{"compound": "V2PbBaO7", "space_group": "Pc", "method": "ML-r2SCAN", "mean electron effective mass [m_e]": 6}
{"compound": "C18H12Br2N2Ag", "space_group": "P-1", "method": "ML-r2SCAN+rVV10", "mean electron effective mass [m_e]": 5}
{"compound": "Bi3Te3As2Cl9", "space_group": "C2/c", "method": "ML-r2SCAN+rVV10", "mean electron effective mass [m_e]": 0.7}
{"compound": "Cu2Sr2TeSF2", "space_group": "P4mm", "method": "ML-r2SCAN", "mean electron effective mass [m_e]": 0.4}